Surrogate-model predictions

At the surrogate HSE06 level, boron diffusing interstitially in α-quartz GeO2 (q=+1) shows a migration barrier of 1.79 eV.
According to ML-predicted HSE06, the (Sr_Al + P_N) complex in wurtzite AlN [No. 186] (remark: shallow levels aren't counted) has a (+4/+5) level's depth below the conduction band minimum of 5.32 eV.
At the surrogate HSE06 level, Br on O's site next to Sc on Hf's site in monoclinic HfO2 [P21/c] (remark: shallow levels aren't counted) shows a (-1/0) level's depth below the conduction band minimum of 0.27 eV.
According to ML-estimated HSE06, the (Be_i + N_Si) complex in c-Si has a binding energy of the complex for N_Si^{0} + Be_i^{+1} -> (N_Si-Be_i)^{+1} (isolated defects minus complex) of 2.31 eV.
According to surrogate HSE06, the (N_i + F_i) complex in quartz (SiO2) [No. 154] has a binding energy of the complex for neutral defects (isolated defects minus complex) of 3.17 eV.
At the ML-predicted HSE06 level, Si on Sc's site next to interstitial vanadium (V, which isn't a vacancy) in cubic Sc2O3 [Ia-3] shows a binding energy of the complex for n-type limit, EF = Ec (isolated defects minus complex) of 1.38 eV.
At the estimated HSE06 level, Sc on Si's site next to Sn on C's site in 4H-SiC [P63mc] shows a binding energy of the complex for neutral defects (isolated defects minus complex) of 1.09 eV.
At the ML-estimated HSE06 level, the (O_i + Nb_Al) complex in corundum (Al2O3) (remark: shallow levels aren't counted) shows a (-2/-1) level relative to the valence band maximum of 6.16 eV.
According to ML-predicted HSE06, the (K_i + Lu_Sn) complex in cassiterite (SnO2) (remark: shallow levels aren't counted) has a (0/+1) level relative to the valence band maximum of 0.38 eV.
According to estimated HSE06, the (K_i + C_As) complex in cubic BAs has a binding energy of the complex for p-type limit, EF = Ev (isolated defects minus complex) of 0.71 eV.
According to estimated HSE06, In on Zn's site next to Mg on Zn's site in wurtzite ZnO [P63mc] has a binding energy of the complex for In_Zn^{+1} + Mg_Zn^{0} -> (In_Zn-Mg_Zn)^{+1} (isolated defects minus complex) of -0.01 eV.
At the surrogate HSE06 level, germanium diffusing interstitially in rocksalt MgO (q=+4) shows a migration barrier of 2.37 eV.
According to estimated HSE06, the (Ti_W + C_W) complex in 2H-WSe2 [No. 194] (remark: shallow levels aren't counted) has a (-2/-1) level relative to the valence band maximum of 0.71 eV.
According to surrogate HSE06, the (Zn_Hf + La_Hf) complex in monoclinic HfZrO4 [No. 7] (atomically ordered alloy) (remark: shallow levels aren't counted) has a (-3/-1) level's depth below the conduction band minimum of 3.98 eV.
At the ML-predicted HSE06 level, the (Na_La + C_La) complex in hexagonal La2O3 [No. 164] (remark: shallow levels aren't counted) shows a (+1/+2) level relative to the valence band maximum of 0.57 eV.
According to estimated HSE06, the (V_W + W_S) complex in tungstenite (WS2) [No. 194] has a binding energy of the complex for W_S^{0} + V_W^{-2} -> (W_S-V_W)^{-2} (isolated defects minus complex) of 1.59 eV.
At the estimated HSE06 level, aluminum diffusing interstitially in cuprite Cu2O (q=+3) shows a migration barrier of 0.74 eV.
According to surrogate r2SCAN, As migration by the interstitial mechanism in In2O3 [Ia-3] (bixbyite, charge +1) has a migration barrier of 1.14 eV.
According to ML-HSE06, the (Br_S + Al_Mo) complex in 2H-MoS2 [No. 194] (remark: shallow levels aren't counted) has a (-2/-1) level relative to the valence band maximum of 0.63 eV.
At the ML-estimated HSE06 level, the (Be_i + Be_C) complex in cubic C [No. 227] shows a binding energy of the complex for neutral defects (isolated defects minus complex) of 5.89 eV.
According to ML-predicted HSE06, the (Sc_Ga + N_Ga) complex in hexagonal GaN has a binding energy of the complex for N_Ga^{+2} + Sc_Ga^{0} -> (N_Ga-Sc_Ga)^{+2} (isolated defects minus complex) of 0.46 eV.
At the surrogate HSE06 level, the (Li_i + C_i) complex in cubic BN [No. 216] shows a binding energy of the complex for C_i^{+2} + Li_i^{+1} -> (C_i-Li_i)^{+3} (isolated defects minus complex) of -0.87 eV.
According to estimated HSE06, the (F_O + F_O) complex in zircon (ZrSiO4) has a binding energy of the complex for F_O^{+1} + F_O^{+1} -> (F_O-F_O)^{+2} (isolated defects minus complex) of -0.18 eV.
According to ML-estimated HSE06, vacancy-mediated zirconium diffusion on the yttrium sublattice in rhombohedral YOF (q=-2) has a migration barrier of 3.22 eV.
At the ML-HSE06 level, gold diffusing interstitially in anatase TiO2 (q=+2) shows a migration barrier of 1.43 eV.
According to surrogate r2SCAN, vacancy-mediated lutetium diffusion on the silicon sublattice in orthorhombic NiSi has a migration barrier of 2.09 eV.
At the surrogate HSE06 level, the (Na_Zn + Ag_Zn) complex in zincblende ZnS [No. 216] (remark: shallow levels aren't counted) shows a (-1/0) level relative to the valence band maximum of 0.37 eV.
According to ML-estimated HSE06, the (O_i + N_i) complex in zincblende SiGe (atomically ordered alloy) has a binding energy of the complex for N_i^{0} + O_i^{0} -> (N_i-O_i)^{0} (isolated defects minus complex) of 0.83 eV.
According to surrogate HSE06, phosphorus diffusing interstitially in zincblende ZnSe (q=-1) has a migration barrier of 0.87 eV.
According to ML-estimated HSE06, the (Li_i + H_i) complex in monoclinic ZrO2 [No. 14] (remark: shallow levels aren't counted) has a (0/+2) level relative to the valence band maximum of 3.71 eV.
According to estimated HSE06, Ni migration by the vacancy mechanism in GaAs [F-43m] (zinc-blende, on Ga's site, paired with a vacancy of Ga, charge -2) has a migration barrier of 2.1 eV.
According to estimated r2SCAN, tellurium diffusing interstitially in zincblende GaP (q=+1) has a migration barrier of 1.17 eV.